Learned estimates of DFT results for known or invented materials (not calculations).

ML-r2SCAN meta-GGA gives Y3Ga2Ir in P4/mmm a Debye temp. of 252 K.